Properties predicted by machine learning for materials that may not exist (not first-principles results).

formula	symmetry	case	theory	result
thulium zirconium sulfide Tm2ZrS5	Pnma, no. 62	absolute temperature 300 K	ML-r2SCAN+rVV10	Λ_median of heat-carrying phonons 42 nm
GePt2RhSn2Y3	Amm2, no. 38	-	ML-r2SCAN	average interband ε₂ between 800 and 2500 nm 16.0
lithium platinum hydride LiPt2H6	Fm-3m, no. 225	-	ML-r2SCAN	mass density 8.49 g cm⁻³
AgSTeY	P21, no. 4	-	ML-r2SCAN	ionic dielectric constant 8.7